ML-estimated Debye θ of CeMgDy at 300 K: 183 K
RhSrLaO4; ML-estimated Debye temperature; 400 kelvins
BaV2GeAg2O8 datasheet
ML-estimated Debye temperature Θ_D (typ.): 306 K
K6Cs2Zn3 has a room-temperature ML-estimated Debye temperature θ_D of 79.8 K.
Cu2.8Ag0.2SbSe4 (ML-estimated Debye temperature: 230 K)
Example 2.3. K2Ga3Ag3S7 has an ML-estimated characteristic Debye temperature of 210 K.
As a reference point, Fe4TaGd10SiB12 has an ML-estimated characteristic Debye temperature of 370 kelvin.
GaLu2 | ML-estimated Debye temperature | 186 K
We study Al4Ba5Sb5, whose ML-estimated Debye θ is 220 kelvin.